1. MgPt3Pb4O11 [P21/c], at 300 K: ML-r2SCAN four-phonon percentage of the total scattering rate of heat-carrying phonons 11.2
2. RhSeF [P3m1], at 300 K: ML-r²SCAN+rVV10 four-phonon percentage of the total scattering rate of heat-carrying phonons 5.71
3. ThNCl [P4/nmm], at 300 K: ML-r²SCAN+rVV10 four-phonon percentage of the total scattering rate of heat-carrying phonons 8.7
4. La4TbInAs2O14 [I-4], at 300 K: ML-r2SCAN four-phonon percentage of the total scattering rate of heat-carrying phonons 8.2
5. TlSrVO4 [P212121], at 300 K: ML-r2SCAN four-phonon percentage of the total scattering rate of heat-carrying phonons 15.6
6. ThBaNa2S4 [P2/m], at 300 K: ML-r²SCAN+rVV10 four-phonon percentage of the total scattering rate of heat-carrying phonons 13.8
7. Sc2CuAgSe4 [P-6m2], at 300 K: ML-r2SCAN four-phonon percentage of the total scattering rate of heat-carrying phonons 23.5